Within ML-r²SCAN+U, tokyoite (Ba₂MnV₂O₈(OH)) is found to have a modulus of rigidity of 36.2 GPa.

NaLiCdO₂ [No. 12] was studied in ML-r²SCAN, where its modulus of rigidity equals 31.9 GPa.

NaGa(SeO3)2 [Pnma] was studied in ML-r²SCAN, where its modulus of rigidity equals 37.5 GPa.

LiMgHgSbTe [No. 156] was studied in ML-r²SCAN+rVV10, where its modulus of rigidity equals 15.8 GPa.

Within ML-r²SCAN, Ca₄SnN₄ [No. 2] is found to have a modulus of rigidity of 45.5 GPa.

Within ML-r²SCAN+rVV10, IrPSeS₃ [No. 12] is found to have a modulus of rigidity of 21.8 GPa.

Within ML-r²SCAN, DyCu₃Sn₂ [No. 191] is found to have a modulus of rigidity of 40.7 GPa.

Within ML-r²SCAN+D4, AlHfTe₃Cl [No. 10] is found to have a modulus of rigidity of 12.1 GPa.